A fitted model's guesses for known or invented materials

formula  theory  remark  total dielectric constant (electronic + ionic)
non-crystalline Te0.5Zr0.43Al0.07O1.965  ML-r2SCAN  a learned potential made the glass  18
non-crystalline In0.69Ga0.21Zr0.1O1.55  ML-r2SCAN  a learned potential made the glass  16
amorphous Si58Al42 oxynitride with 50% N  ML-r2SCAN  a learned potential made the glass  8
non-crystalline Ga0.37Hf0.35Si0.28O1.815  ML-r2SCAN  a learned potential made the glass  11